## tetragonal samarium beryllium palladium oxide Sm2Be2PdO7 (P-421m)
ML-DFT (r2SCAN) results
maximum shear piezoelectric charge constant: 4 pC/N